At the ML-DFT-r2SCAN level, Hf2WGa2 (P4/mbm) shows a ratio of absorption cross-section to particle volume for a small sphere suspended in water at wavelengths of 700 to 1350 nm of 7.3 μm²/μm³.
At the ML-HSE06 + spin-orbit coupling level, InP/In0.25Al0.5625Ga0.1875As on InP(001) shows an estimated energy gap of the first layer of 1.4 eV.